# Estimates from a network trained on simulations for known or invented materials (not first-principles results)

With ML-r2SCAN meta-GGA, we obtain for crystalline Nb3HfC4 on amorphous HfO2 (remark: a learned potential made the glass) a W_sep (unrelaxed) of 1.76 J/m^2.